Task: estimate the ML-DFT-HSE06 result for CuCl2·2H2O [Pmna].
Answer: electronic dielectric constant 2.87

Q: What does ML-DFT-HSE06 give for La6WO12 [R-3]?
A: The electronic dielectric constant is 4.11.

Q: What does ML-r2SCAN and PBEsol+U give for BiRuO4 [P21/c]?
A: The electronic dielectric constant is 19.2.

Q: What does ML-DFT-r2SCAN give for Ba2TiCdSb2S8 [P2/m, no. 10]?
A: The electronic dielectric constant is 8.3.

Task: estimate the ML-DFT-r2SCAN result for Ca2HgSe3 [Cc, no. 9].
Answer: high-frequency dielectric constant ε_∞ (r2SCAN) 5.09

Task: estimate the ML-DFT-HSE06 result for C6H8N4O2 [P21/c].
Answer: electronic dielectric constant 2.81

Q: What does ML-DFT-HSE06 give for In2UMoO8 [I-4m2, no. 119]?
A: The electronic dielectric constant is 5.31.

Q: What does ML-DFT-r2SCAN give for Mg3Ti3Pb2N2O8 [Cmmm, no. 65]?
A: The electronic dielectric constant is 6.31.

Task: estimate the ML-DFT-r2SCAN result for Lu4WSe3O14 [Cm, no. 8].
Answer: electronic dielectric constant 4.07

Task: estimate the ML-DFT-HSE06 result for GeSbSe [P-1, no. 2].
Answer: electronic dielectric constant 10.8

Task: estimate the ML-DFT-r2SCAN result for Bi2Be2O5 [P3m1, no. 156].
Answer: electronic dielectric constant 5.28

Task: estimate the ML-r2SCAN+U and HSE06 result for La4FeGa3O12 [R-3c, no. 167].
Answer: electronic dielectric constant 4.57

Q: What does ML-r2SCAN and r2SCAN+rVV10 give for K4MgSb2 [R-3m, no. 166]?
A: The electronic dielectric constant is 4.89.

Q: What does ML-r2SCAN+U and HSE06 give for Ac2Mn2O7 [Fd-3m, no. 227]?
A: The electronic dielectric constant is 6.44.

Q: What does ML-DFT-r2SCAN give for Na5H7S4O18 [P-1, no. 2]?
A: The electronic dielectric constant is 2.20.

Q: What does ML-DFT-HSE06 give for KTi2SbO6 [Pmm2]?
A: The electronic dielectric constant is 4.05.

Q: What does ML-DFT-r2SCAN give for La3CuSiSe7 [P63, no. 173]?
A: The electronic dielectric constant is 7.57.

Task: estimate the ML-DFT-HSE06 result for Ca3BiN [P63/mmc, no. 194].
Answer: electronic dielectric constant 9.2

Task: estimate the ML-r2SCANh result for GaCu3Ag10S8 [P-1, no. 2].
Answer: electronic dielectric constant 8.2

Task: estimate the ML-DFT-r2SCAN result for ScAlN2 [P3m1, no. 156].
Answer: high-frequency dielectric constant ε_∞ (r2SCAN) 5.85

Q: What does ML-DFT-r2SCAN give for Tm10Zr4Si6H8O31 [P-1, no. 2]?
A: The electronic dielectric constant is 3.86.

Q: What does ML-r2SCAN and r2SCAN+rVV10 give for Na2ScPuS4 [P2/m, no. 10]?
A: The electronic dielectric constant is 5.71.

Q: What does ML-r2SCAN and HSE06 give for NaSbCl2F4 [P42/m, no. 84]?
A: The electronic dielectric constant is 2.14.

Task: estimate the ML-DFT-HSE06 result for K3VO4 [Fmm2].
Answer: electronic dielectric constant 2.54

Task: estimate the ML-DFT-HSE06 result for Pb2CsCuF8 [P-1, no. 2].
Answer: electronic dielectric constant 2.71

Task: estimate the ML-DFT-HSE06 result for SrScSbO [P1, no. 1].
Answer: electronic dielectric constant 7.46

Task: estimate the ML-DFT-r2SCAN result for InSe2 [C2, no. 5].
Answer: electronic dielectric constant 8.5

Task: estimate the ML-HSE06, on the structure from r2SCAN+U result for Li4Fe3Co2GeO11 [R-3].
Answer: electronic dielectric constant 4.50

Task: estimate the ML-DFT-HSE06 result for As3CoO6 [Cmc21, no. 36].
Answer: electronic dielectric constant 3.68

Task: estimate the ML-DFT-HSE06 result for rhodium(III) bromide [P-31m, no. 162].
Answer: electronic dielectric constant 5.40

Task: estimate the ML-DFT-r2SCAN result for Li2In4Fe2SnSe12 [I-4, no. 82].
Answer: high-frequency dielectric constant ε_∞ (r2SCAN) 6.96

Q: What does ML-DFT-HSE06 give for B2SeTe2 [Pmmm, no. 47]?
A: The electronic dielectric constant is 8.0.